# Neural-network predictions for real and hypothetical materials (not first-principles results)

GaAs0.9375Sb0.0625/Al0.5625Ga0.4375As on Ge(001) by ML-HSE06 + SOC (remark: this method failed a lab check) → hole barrier from the first layer into the second 0.42 eV
Ga0.0625In0.9375As/GaSb0.75As0.25 heterojunction (substrate: InP(110)) by ML-HSE06 + SOC (remark: this method failed a lab check) → hole barrier from the first layer into the second -0.48 eV
ZnO/Mg0.375Cd0.1875Zn0.4375O heterojunction (substrate: In0.25Al0.75N(10−10)) by ML-HSE06 + SOC (remark: this method failed a lab check) → hole barrier from the first layer into the second 0.30 eV
Ga0.5625In0.4375As/InP heterojunction (substrate: GaAs(001)) by ML-HSE06 + SOC (remark: this method failed a lab check) → hole barrier from the first layer into the second 0.45 eV
Cd0.0625Mg0.9375S/Cd0.25Mg0.75S on Si0.5Ge0.5(001) by ML-HSE06 + SOC (remark: this method failed a lab check) → hole barrier from the first layer into the second -0.23 eV
Si0.46875Ge0.53125/Si0.78125Ge0.21875 on Si0.75Ge0.25(110) by ML-HSE06 + SOC (remark: this method failed a lab check) → hole barrier from the first layer into the second 0.32 eV
In0.9375Ga0.0625As/In0.625Ga0.375As on GaSb(110) by ML-HSE06 + SOC (remark: this method failed a lab check) → hole barrier from the first layer into the second -0.09 eV
ZnTe0.3125Se0.6875/AlAs0.8125P0.125Sb0.0625 heterojunction (substrate: GaAs(001)) by ML-HSE06 + SOC (remark: this method failed a lab check) → hole barrier from the first layer into the second 0.02 eV
InAs/Ga0.375In0.625Sb heterojunction (substrate: InP(001)) by ML-HSE06 + SOC (remark: this method failed a lab check) → hole barrier from the first layer into the second -0.92 eV
Si0.78125Ge0.21875/Hg0.0625Mg0.9375S on Ge(110) by ML-HSE06 + SOC (remark: this method failed a lab check) → hole barrier from the first layer into the second 2.27 eV
Sn0.03125Si0.96875/Ge heterojunction (substrate: Si0.1875Ge0.8125(001)) by ML-HSE06 + SOC (remark: this method failed a lab check) → hole barrier from the first layer into the second -0.57 eV
InP0.375As0.625/In0.8125Ga0.1875As0.75Sb0.25 heterojunction (substrate: InAs0.625P0.375(110)) by ML-HSE06 + SOC (remark: this method failed a lab check) → hole barrier from the first layer into the second -0.47 eV
Zn0.5Hg0.5Se/Zn0.0625Cd0.3125Mg0.625Se heterojunction (substrate: AlAs(001)) by ML-HSE06 + SOC (remark: this method failed a lab check) → hole barrier from the first layer into the second 0.72 eV
AlAs0.625Sb0.375/In0.25Al0.75As0.5625Sb0.4375 on InP(001) by ML-HSE06 + SOC (remark: this method failed a lab check) → hole barrier from the first layer into the second -0.21 eV
AlSb/Cd0.3125Mg0.6875Te on MgSe0.1875Te0.8125(110) by ML-HSE06 + SOC (remark: this method failed a lab check) → hole barrier from the first layer into the second 1.02 eV
In0.6875Al0.3125As/In0.375Al0.625Sb on InAs(001) by ML-HSE06 + SOC (remark: this method failed a lab check) → hole barrier from the first layer into the second -0.58 eV
Al0.875Ga0.125As0.9375P0.0625/Ga0.625Al0.375As heterojunction (substrate: GaAs(001)) by ML-HSE06 + SOC (remark: this method failed a lab check) → hole barrier from the first layer into the second -0.32 eV
Al0.125Ga0.875As0.375Sb0.625/Al0.625Ga0.375As0.125Sb0.875 heterojunction (substrate: InAs(110)) by ML-HSE06 + SOC (remark: this method failed a lab check) → hole barrier from the first layer into the second 0.16 eV
GaSb/GaP heterojunction (substrate: InP(001)) by ML-HSE06 + SOC (remark: this method failed a lab check) → hole barrier from the first layer into the second 0.87 eV
In0.1875Al0.6875Ga0.125N/Mg0.25Cd0.125Zn0.625O on ZnO(10−10) by ML-HSE06 + SOC (remark: this method failed a lab check) → hole barrier from the first layer into the second -0.10 eV
InP0.8125As0.1875/In0.4375Al0.4375Ga0.125As heterojunction (substrate: InP(001)) by ML-HSE06 + SOC (remark: this method failed a lab check) → hole barrier from the first layer into the second -0.10 eV
Ga0.125In0.875As/Cd0.3125Mg0.6875S0.4375Se0.5625 heterojunction (substrate: InP(001)) by ML-HSE06 + SOC (remark: this method failed a lab check) → hole barrier from the first layer into the second 1.70 eV
Ge0.03125Si0.96875/Si heterojunction (substrate: Si0.09375Ge0.90625(001)) by ML-HSE06 + SOC (remark: this method failed a lab check) → hole barrier from the first layer into the second 0.01 eV
Ga0.5625In0.4375P/Ga0.8125Al0.1875As heterojunction (substrate: GaAs(001)) by ML-HSE06 + SOC (remark: this method failed a lab check) → hole barrier from the first layer into the second -0.36 eV
In0.1875Al0.0625Ga0.75As/Ga0.6875In0.3125P heterojunction (substrate: GaAs(001)) by ML-HSE06 + SOC (remark: this method failed a lab check) → hole barrier from the first layer into the second 0.45 eV
Ga0.8125In0.1875P/Si heterojunction (substrate: In0.47Al0.53As(110)) by ML-HSE06 + SOC (remark: this method failed a lab check) → hole barrier from the first layer into the second -0.21 eV
MgTe0.5S0.5/GaSb0.8125As0.1875 heterojunction (substrate: CdSe0.6875Te0.3125(001)) by ML-HSE06 + SOC (remark: this method failed a lab check) → hole barrier from the first layer into the second -1.62 eV
In0.3125Ga0.6875As0.75Sb0.25/Al0.75Ga0.25As0.4375Sb0.5625 on InP(001) by ML-HSE06 + SOC (remark: this method failed a lab check) → hole barrier from the first layer into the second 0.15 eV
Ge0.90625Si0.09375/In0.4375Ga0.5625As0.3125P0.6875 heterojunction (substrate: Ge(110)) by ML-HSE06 + SOC (remark: this method failed a lab check) → hole barrier from the first layer into the second 0.73 eV
Sn0.0625Ge0.9375/In0.8125Al0.125Ga0.0625P heterojunction (substrate: InP(110)) by ML-HSE06 + SOC (remark: this method failed a lab check) → hole barrier from the first layer into the second 1.10 eV
Al0.5625Ga0.4375As0.875P0.125/In0.1875Al0.25Ga0.5625As0.4375P0.5625 heterojunction (substrate: GaAs0.8125Sb0.1875(001)) by ML-HSE06 + SOC (remark: this method failed a lab check) → hole barrier from the first layer into the second -0.01 eV
Ga0.125In0.875As/Ga0.6875In0.3125Sb heterojunction (substrate: In0.125Ga0.875Sb(001)) by ML-HSE06 + SOC (remark: this method failed a lab check) → hole barrier from the first layer into the second -0.54 eV